| compound | symmetry | case | method | remark | result |
|---|---|---|---|---|---|
| MgWO4(010) covered by TiAl(101) | - | - | ML-r²SCAN+rVV10 | this method failed a lab check | contact angle θ 112 degrees |
| TiO2(110) (P42/mnm)/AlInAs2(100) (P-4m2) [zincblende (110)] interface | - | - | ML-r²SCAN+rVV10 with HSE06 band edges | - | E_c(film) - E_c(substrate) -0.63 eV |
| monoclinic Al2ZnGa6Cu3 | #8 | - | ML-r2SCAN meta-GGA | - | smallest intraband plasma frequency 5.41 eV |
| rhombohedral Zn4Se3S | #160 | H interstitial (H_i) | ML-r²SCAN, against HSE06's band edges | - | depth of the defect's deepest level from the nearer band edge 0.87 eV |
| rhombohedral Rh7Au5Be10 | #166 | - | ML-r2SCAN meta-GGA | - | interband part of Im ε(ω) at a photon energy of 3 eV 10.6 |
| Hf2AuSb3 | P-4m2 | - | ML-r2SCAN meta-GGA | - | interband part of Im ε(ω) at a photon energy of 1.25 eV 22.6 |
| tetragonal Pr4RuTl | #123 | - | ML-r2SCAN meta-GGA | - | elastic modulus 53 GPa |
| LaNiCd | P-62m | - | ML-r2SCAN meta-GGA | - | R(450 nm) 56.0 % |
| rhombohedral GaCrSe3 | #160 | - | ML-r2SCAN meta-GGA | - | r2SCAN band gap without spin-orbit coupling 0.90 eV |
| orthorhombic Ru2PdAl3 | #65 | - | ML-r2SCAN meta-GGA | - | V/N 13.5 Å³ per atom |
| rhombohedral NiWF6 | #148 | - | ML-r²SCAN+U and HSE06 | - | frequency of the most intense IR-active phonon 510 cm-1 |
| Cr2SbAsW2S8O2 | P21/m | - | ML-r2SCAN meta-GGA | - | m_e*[001] 5.0 m0 |